Surrogate-model predictions

Crystal & Space group & Case & Theory & Remark & Result \\
\hline
CuAu-I ordered InGaAs2 & P-4m2 & K on In's site next to Sn on In's site, an ordered alloy & surrogate HSE06 & shallow levels aren't counted & (0/-1) level measured from the valence band maximum 0.11 eV \\
rutile (TiO2) & - & complex of S at a site normally held by O and the Si_O substitutional defect at nearest-neighbour separation & ML-HSE06 & - & energy lowering upon pairing, S_O(0) + Si_O(-1) → S_O–Si_O(-1) 0.22 eV \\